{"compound": "junction between Hg0.1875Zn0.8125Se and Si0.4375Ge0.5625, pseudomorphic on Ge(001)", "method": "ML-HSE06 + spin-orbit coupling", "remark": "this method failed a lab check", "band offset VBM(Hg0.1875Zn0.8125Se) − VBM(Si0.4375Ge0.5625) [eV]": -0.88}
{"compound": "a-K0.78Sn0.12Ga0.1Ox", "method": "ML-r2SCAN+rVV10", "remark": "a learned potential made the glass", "Young's modulus E [GPa]": 33.0}
{"compound": "Zn2Hg5CaS8", "space_group": "P-42m", "method": "ML-r2SCAN", "bulk modulus K [GPa]": 59}
{"compound": "AuSbTe2", "space_group": "R-3m", "system": "Au and Sb on each other's sites, charge: 0", "method": "ML-r2SCAN", "ΔE for site exchange of a nearby atom pair [eV]": 0.46}
{"compound": "Bi(0001) on tetragonal zirconia-structured ZrO2(001)", "method": "ML-r2SCAN+rVV10 with HSE06 band edges", "barrier height ΦBn [eV]": 1.27}
{"compound": "amorphous zinc aluminum oxynitride (Al/(Zn+Al) = 0.41, N/(N+O) = 0.5)", "method": "ML-r2SCAN with HSE06's shift", "remark": "a learned potential made the glass; this method failed a lab check", "predicted Tauc optical gap [eV]": 2.62}
{"compound": "Li3Sc2(VO4)3", "space_group": "Aea2", "method": "ML-r2SCAN", "predicted band-gap energy [eV]": 3.51}
{"compound": "(010) ZnAg2GeS4 surface", "space_group": "Pc", "system": "from the bulk band edges", "method": "ML-HSE06", "ionization potential [eV]": 6.61}
{"compound": "Li4Rb6Se3S2I10Cl20", "space_group": "C2", "method": "ML-r2SCAN and r2SCAN+rVV10", "ε_inf": 4.13}
{"compound": "KCl(100) grown on K2O(110)", "method": "ML-r2SCAN+rVV10 with HSE06 band edges", "band offset VBM(KCl) − VBM(K2O) [eV]": -3.52}
{"compound": "amorphous Ca38P30Te32", "method": "ML-r2SCAN+rVV10", "remark": "a learned potential made the glass", "Young's modulus E [GPa]": 35.7}
{"compound": "LaScO3(100) grown on BeTe(100), coincidence cell 2", "method": "ML-r2SCAN+rVV10 with HSE06 band edges", "band offset VBM(LaScO3) − VBM(BeTe) [eV]": -3.34}